Approximate values: calculated results with some random noise added.

In this work, the association energy (neutral defects, positive means attraction) for the Bi-Bi pair (Bi(Si)–Bi(Si)) in Si at the approximate HSE06 level is about -0.4 eV.
In this work, the relative energy of the interface interstitial (main interface site as zero) for interstitial hydrogen at the interface of germanium grown on (110)-oriented silicon (1.59 × 10¹⁴ atoms per square centimeter) at the approximate r²SCAN level is about 0.0 eV.
Density functional theory with approximate r²SCAN+rVV10 with HSE06 band edges puts the p-SBH for the RuAl(100)/ZnSb2O6(100) interface (remark: this method failed a lab check: a barrier's change between two metals on one substrate) at 3.43 eV.
If approximate r²SCAN is used for a N dopant on an O site in monoclinic HfZrO4 (Pc, #7, ordered mixed crystal) (remark: the host may rearrange around N_O(+7); N_O(+7) may not be converged; the host may rearrange around N_O(+5); N_O(+5) may not be converged), the resulting (5+/7+) defect level above the top of the valence band is -0.06 eV.
We consider C on N's site next to a vacancy of N in β-Si3N4 (P63/m), for which the approximate r²SCAN (2−/−) defect level above the top of the valence band is about 3.40 eV.
In the approximate PBE0 description of Hf on Si's site next to N on O's site in α-quartz SiO2 (P3221) (remark: the host may rearrange around Hf_Si–N_O(+4); Hf_Si–N_O(+4) may not be converged; Hf_Si–N_O(+3) may not be converged), the (3+/4+) defect level above the top of the valence band is 0.2 eV.
Within the approximate r²SCAN approximation, the change in the band offsets of In0.25Ga0.75As relative to GaAs for substitutional P on the As site at the In0.25Ga0.75As/GaAs(001) interface (1.56 × 10¹⁴ atoms per square centimeter) takes the value about 0.0 eV.
[approximate HSE06] The association energy (neutral defects, positive means attraction) for the Bi-C pair (Bi(Si)–C(i)) in Si (remark: the host may rearrange around Bi_Si–C_i(0)) is about 0.72 eV.
The approximate HSE06 value of the association energy (neutral defects, positive means attraction) for the N-vacancy pair (N(O)–V(O)) in monoclinic HfZrO4 (Pc, #7, ordered mixed crystal) (remark: a level of N_O–v_O may be missing) is 2.6 eV.
If approximate r²SCAN+rVV10 with HSE06 band edges is used for the Co2MnSi(110)/Ga2Se3(010) interface (remark: this method failed a lab check: a barrier's change between two metals on one substrate), the resulting n-SBH is about 0.41 eV.
We consider Ge(i) diffusion in ordered crystalline InGaZnO4 (P2/m, #10, q = +4) (remark: In r2SCAN a form with the displaced host atom further from the guest, or the host further rearranged, lies up to 0.9 eV below the lowest compact form), for which the approximate r²SCAN E_m along [0 1 0] is 1.38 eV.
Estimated impurity transfer energy from bulk GaN to bulk AlN for interfacial Sn occupying Al or Ga lattice sites in the AlN/GaN(0001) heterostructure (2.85 × 10¹⁴ atoms per square centimeter) (approximate HSE06): about 0.38 eV.
Entry for the WS2(0001)/PdF4(100) interface: approximate r²SCAN+rVV10 with HSE06 band edges VBM of WS2 relative to PdF4 = 1.9 eV.
When Cl on O's site next to Ge on Zr's site in monoclinic ZrO2 (P21/c) is treated with approximate PBE0, the (−/+) defect level above the top of the valence band is 4.1 eV.
The association energy (neutral defects, positive means attraction) that approximate HSE06 assigns to O on As's site next to Zn on Ga's site in zinc-blende GaAs (F-43m) is 2.30 eV.
Estimated max. E_TS over solute jumps for Ru-vacancy-assisted migration of Ru-site Zr in Ru (approximate r²SCAN): about 1.23 eV.
The association energy (neutral defects, positive means attraction) that approximate HSE06 assigns to the N-P pair (N(C)–P(Si)) in 3C-SiC (F-43m, #216) is about -0.9 eV.
